# Surrogate-model predictions for materials that may not exist (not first-principles results)

a-Hf₂₁Ge₄₈Te₃₁ was studied in ML-r²SCAN+rVV10 (remark: a learned potential made the glass), where its tensile modulus equals 52.5 GPa.
Within ML-HSE, LaInGa₂B₂O₃ in P4mm is found to have a predicted E_g of 0.00 eV.